Surrogate-model predictions

cubic TbMg (111) grown on orthorhombic Cu₃Al (100) | surrogate r²SCAN+rVV10 | W_sep 2.56 J m-2
trigonal MgI₂ (0001) grown on cubic InP (110) | surrogate r²SCAN+rVV10 | W_sep 0.18 J m-2